Estimated by a model fitted to DFT

{"compound": "MoS2", "space_group": "P63/mmc", "system": "Cl migration by the interstitial mechanism, bulk 2H, charge +1", "method": "ML-estimated HSE06", "migration barrier [eV]": 0.77}
{"compound": "wurtzite aluminium nitride", "space_group": "P6_3mc, No. 186", "system": "Te_N–Ga_Al", "method": "surrogate HSE06", "binding energy (positive if they attract) (Ga_Al(0) + Te_N(0) → Ga_Al–Te_N(0)) [eV]": 0.43}
{"compound": "β-Ga2O3", "space_group": "C2/m", "system": "Mo on Ga's site next to interstitial Ga", "method": "ML-predicted HSE06", "remark": "shallow levels aren't counted", "transition level below conduction band (+2/+1) [eV]": 0.54}
{"compound": "ZB indium(III) phosphide", "system": "Li_In–Li_In", "method": "ML-predicted HSE06", "remark": "shallow levels aren't counted", "transition level above valence band (-1/-2) [eV]": 0.62}
{"compound": "zinc-blende SiGe", "system": "Mn_i–Cu_i, alloy with ordered site occupancy", "method": "ML-HSE06", "binding energy (positive if they attract) (between neutral defects) [eV]": 0.96}
{"compound": "α-aluminium oxide", "system": "Al_i–S_O", "method": "ML-estimated HSE06", "remark": "shallow levels aren't counted", "transition level above valence band (+3/+1) [eV]": 5.93}
{"compound": "diamond-cubic germanium", "system": "V_Ge–Bi_Ge", "method": "surrogate HSE06", "remark": "shallow levels aren't counted", "transition level above valence band (-2/-3) [eV]": 0.6}
{"compound": "wurtzite gallium(III) nitride", "space_group": "P6_3mc, No. 186", "system": "molybdenum–vacancy pair moving on the gallium sublattice, q = -3", "method": "surrogate HSE06", "migration barrier [eV]": 2.6}
{"compound": "anatase (titania)", "system": "Mg_Ti–F_O", "method": "estimated HSE06", "binding energy (positive if they attract) (F_O(+1) + Mg_Ti(0) → F_O–Mg_Ti(+1)) [eV]": 0.37}
{"compound": "ZnTe", "space_group": "F-43m", "system": "La migration by the interstitial mechanism, zinc-blende, charge +3", "method": "surrogate r2SCAN", "migration barrier [eV]": 1.38}
{"compound": "4H-carborundum", "system": "Pt_C–P_C", "method": "estimated HSE06", "binding energy (positive if they attract) (P_C(+1) + Pt_C(+2) → P_C–Pt_C(+3)) [eV]": -0.67}
{"compound": "m-hafnium dioxide", "system": "S_O–Re_Hf", "method": "ML-predicted HSE06", "remark": "shallow levels aren't counted", "transition level above valence band (0/-1) [eV]": 4.55}